{"compound": "RuAl(110) on TaN-ended tungsten carbide-type TaN(10−11)", "method": "ML-r2SCAN+rVV10", "remark": "this method failed a lab check", "ideal work of separation [J m⁻²]": 3.67}